Estimated by a model fitted to DFT

surrogate r2SCAN+rVV10 gives BaS(100) on top of hexagonal CdSe(10-10) a work of separation of 0.59 J/m².

surrogate r2SCAN+rVV10 predicts that Ir(111)/TaN-terminated Ta$_{2}$N(11−21) (remark: this method has passed no lab check, and failed one on pairs that react) has a work of separation of 5.25 J/m².

surrogate r2SCAN+rVV10 predicts that Pd(001)/HfN(110) (remark: this method has passed no lab check, and failed one on pairs that react) has a work of separation of 4.66 J/m².

surrogate r2SCAN+rVV10 gives CaMoO$_{4}$(112) on top of Ag$_{3}$PS$_{4}$(010) a work of separation of 0.55 J/m².

surrogate r2SCAN+rVV10 gives TiH$_{2}$(101) on top of ScAs(100) a work of separation of 1.49 J/m².

surrogate r2SCAN+rVV10 predicts that Ta$_{3}$S$_{2}$(010) on top of Zr$_{5}$Te$_{4}$(110) has a work of separation of 0.8 J/m².

surrogate r2SCAN+rVV10 gives NdPt$_{2}$(110) on top of LaPt$_{2}$(100) a work of separation of 3.24 J/m².

surrogate r2SCAN+rVV10 predicts that Ta$_{4}$N$_{5}$(100) on top of Ba$_{2}$ZnAs$_{2}$(010) (remark: this method failed a lab check: work of separation) has a work of separation of 1.11 J/m².

surrogate r2SCAN+rVV10 predicts that Pm-3m FeNi3(111) on Pm-3m Pd3Sn(111) has a work of separation of 3.38 J/m².

surrogate r2SCAN+rVV10 gives AlB$_{2}$(10-12) on top of fcc Co(111) a work of separation of 3.9 J/m².

surrogate r2SCAN+rVV10 predicts that Sr(111)/NbC(110) (remark: this method has passed no lab check, and failed one on pairs that react) has a work of separation of 2.45 J/m².

surrogate r2SCAN+rVV10 predicts that Au(111) on top of KAlF$_{4}$(102) (remark: this method failed a lab check: work of separation) has a work of separation of 0.27 J/m².

surrogate r2SCAN+rVV10 predicts that MoP(10-10) on top of Sr$_{2}$Nb$_{5}$O$_{9}$(001) has a work of separation of 1.67 J/m².

surrogate r2SCAN+rVV10 predicts that W$_{2}$C(010) on top of TiSe$_{2}$(0001) has a work of separation of 1.74 J/m².

surrogate r2SCAN+rVV10 gives P-4m2 AlGaAs2(001) [zincblende (100)] on Fm-3m RbF(100) a work of separation of 0.55 J/m².

surrogate r2SCAN+rVV10 gives Ta$_{2}$Se(001) on top of Pm(0001) a work of separation of 1.51 J/m².

surrogate r2SCAN+rVV10 predicts that P4/mmm BaNb7O9(001) on Pm-3m MgAu(100) has a work of separation of 1.35 J/m².

surrogate r2SCAN+rVV10 predicts that PbSe(111) on top of KCl(100) has a work of separation of 0.19 J/m².

surrogate r2SCAN+rVV10 gives TaIr$_{3}$(100) on top of ZnSnAs$_{2}$(100) (remark: this method failed a lab check: work of separation) a work of separation of 3.3 J/m².

surrogate r2SCAN+rVV10 predicts that Ta$_{2}$GaC(0001) on top of Hf$_{3}$Ge$_{2}$(111) has a work of separation of 4.13 J/m².

surrogate r2SCAN+rVV10 predicts that Im-3m Na(111) on Fd-3m YRh2(110) has a work of separation of 1.45 J/m².

surrogate r2SCAN+rVV10 predicts that Ni$_{2}$B(211) on top of RbDyO$_{2}$(10-14) (remark: this method failed a lab check: work of separation) has a work of separation of 1.25 J/m².

surrogate r2SCAN+rVV10 gives MgAu(110) on top of Mo$_{5}$Si$_{3}$(100) a work of separation of 2.68 J/m².

surrogate r2SCAN+rVV10 gives Lu(10-10) on top of WC(10-10) a work of separation of 4.36 J/m².

surrogate r2SCAN+rVV10 gives Be(0001) on top of In$_{6}$S$_{7}$(001) (remark: this method failed a lab check: work of separation) a work of separation of 1.05 J/m².

surrogate r2SCAN+rVV10 gives β-W(110) on top of BaI$_{2}$(101) (remark: this method failed a lab check: work of separation) a work of separation of 1.07 J/m².

surrogate r2SCAN+rVV10 gives Rh(111) on top of Pd$_{2}$Si(0001) a work of separation of 3.91 J/m².

surrogate r2SCAN+rVV10 gives Im-3m Li(110) on Ia-3 Dy2O3(110) (remark: this method failed a lab check: work of separation) a work of separation of 1.46 J/m².

surrogate r2SCAN+rVV10 predicts that TiTe$_{2}$(0001) on top of CaSc$_{2}$O$_{4}$(001) (remark: this method failed a lab check: work of separation) has a work of separation of 0.44 J/m².

surrogate r2SCAN+rVV10 gives P63/mmc MnTe(10-10) on Fm-3m BaS(100) a work of separation of 0.34 J/m².

surrogate r2SCAN+rVV10 gives Cr$_{3}$Si(111) on top of β-MoTe$_{2}$(001) a work of separation of 1.84 J/m².

surrogate r2SCAN+rVV10 gives SrTl(110) on top of Ru(0001) a work of separation of 2.55 J/m².